Surrogate-model predictions

## R-3m B13C2(01-12) on F-43m ZnSe(110)
ML-r2SCAN+rVV10 results
remark: this method failed a lab check: work of separation
ideal work of separation: 1.2 J/m²

## tetragonal Ba₂Nb₅O₉ (001) deposited on tetragonal FeF₂ (110)
ML-r2SCAN+rVV10 results
remark: this method failed a lab check: work of separation
ideal work of separation: 1.5 J/m²

## cubic LuMg (111) deposited on rhombohedral Sr₃P₂O₈ (0001)
ML-r2SCAN+rVV10 results
remark: this method failed a lab check: work of separation
ideal work of separation: 1.5 J/m²

## Ca (001) on ThO₂ (111)
ML-r2SCAN+rVV10 results
remark: this method failed a lab check: a work of adhesion's change between two substrates
ideal work of separation: 0.9 J/m²

## orthorhombic TiGe₂ (010) deposited on trigonal NiTe₂ (0001)
ML-r2SCAN+rVV10 results
ideal work of separation: 0.9 J/m²

## cubic Cu₃Au (100) deposited on tetragonal Cu₂WS₄ (001)
ML-r2SCAN+rVV10 results
remark: this method failed a lab check: work of separation
ideal work of separation: 1.2 J/m²

## bcc Na (111) deposited on cubic CoGa (111)
ML-r2SCAN+rVV10 results
ideal work of separation: 1.5 J/m²

## CsCl-type YbIn (111) deposited on hexagonal Tc (0001)
ML-r2SCAN+rVV10 results
ideal work of separation: 2.9 J/m²

## cubic CaO (100) deposited on rhombohedral ScBO₃ (101̄4)
ML-r2SCAN+rVV10 results
ideal work of separation: 0.7 J/m²

## Fm-3m LaTe(100) on P4/nmm ZrS(001)
ML-r2SCAN+rVV10 results
ideal work of separation: 0.8 J/m²

## I4/m Ti5Se4(100) on P-3m1 TiSe2(0001)
ML-r2SCAN+rVV10 results
ideal work of separation: 0.4 J/m²

## hexagonal ScB₂ (101̄1) deposited on orthorhombic CuTe (001)
ML-r2SCAN+rVV10 results
ideal work of separation: 0.9 J/m²

## fcc Rh (111) deposited on rhombohedral Ti₅Al₂C₃ (0001)
ML-r2SCAN+rVV10 results
ideal work of separation: 6 J/m²

## Be (0001) on Al₂SiO₅ (001)
ML-r2SCAN+rVV10 results
remark: this method failed a lab check: a work of adhesion's change between two substrates
ideal work of separation: 0.9 J/m²

## α-MoB (001) deposited on rhombohedral ZnSnO₃ (112̄0)
ML-r2SCAN+rVV10 results
remark: this method failed a lab check: work of separation
ideal work of separation: 1.9 J/m²

## I4/mcm V5Si3(100) on Fm-3m CaTe(100)
ML-r2SCAN+rVV10 results
remark: this method failed a lab check: work of separation
ideal work of separation: 1.6 J/m²

## cubic ZrRu (100) deposited on cubic V₃Si (110)
ML-r2SCAN+rVV10 results
ideal work of separation: 5.5 J/m²

## tetragonal HfH₂ (112) deposited on B2 HoRh (110)
ML-r2SCAN+rVV10 results
ideal work of separation: 3.2 J/m²

## orthorhombic Cs₂S₃ (110) deposited on rhombohedral LiRhO₂ (0001)
ML-r2SCAN+rVV10 results
ideal work of separation: 0.6 J/m²

## fcc Pd (111) deposited on hexagonal K₃Sb (101̄1)
ML-r2SCAN+rVV10 results
remark: this method failed a lab check: work of separation
ideal work of separation: 1.5 J/m²

## Pm-3m Ba3SnO(100) on Pm-3m ZrRh3(110)
ML-r2SCAN+rVV10 results
ideal work of separation: 2.8 J/m²

## MoSi2-type TaNi₂ (110) deposited on L12 VRh₃ (100)
ML-r2SCAN+rVV10 results
ideal work of separation: 5.1 J/m²

## Pm-3m CuAu3(110) on P21/c Pd7Se2(001)
ML-r2SCAN+rVV10 results
ideal work of separation: 2.4 J/m²

## cubic HfO₂ (110) deposited on cubic Li₂S (110)
ML-r2SCAN+rVV10 results
ideal work of separation: 1 J/m²

## cubic LaRh₂ (111) deposited on cubic DyH₂ (111)
ML-r2SCAN+rVV10 results
ideal work of separation: 1.8 J/m²

## Pna21 MgSiN2(100) on Pmc21 AlGaN2(010) [wurtzite (10-10)]
ML-r2SCAN+rVV10 results
ideal work of separation: 4.1 J/m²

## tetragonal Pt₃Ge (101) deposited on hexagonal LaCu₂ (0001)
ML-r2SCAN+rVV10 results
ideal work of separation: 3.3 J/m²

## R-3m KLaS2(10-11) on Fm-3m KF(100)
ML-r2SCAN+rVV10 results
ideal work of separation: 0.3 J/m²

## TaN (101̄0) (P6̄2m) deposited on monoclinic HfZrO₄ (102) [ferroelectric hafnia (210)]
ML-r2SCAN+rVV10 results
remark: this method failed a lab check: work of separation
ideal work of separation: 3 J/m²

## hexagonal InGaO₃ (101̄2) deposited on cubic CdF₂ (111)
ML-r2SCAN+rVV10 results
ideal work of separation: 1.3 J/m²

## F-43m ZnTe(110) on Fd-3m Gd2Sn2O7(110)
ML-r2SCAN+rVV10 results
ideal work of separation: 0.4 J/m²

## hexagonal WB₂ (101̄2) deposited on MAX-phase Ti₂GaN (0001)
ML-r2SCAN+rVV10 results
ideal work of separation: 5.3 J/m²